Machine-learning estimates

ML-r2SCAN shifted to the HSE06 gap predicts that calcium iron oxide (Ca2Fe3O8) (space group #12) has a long-wavelength limit of the optical refractive index n_∞ of 2.38.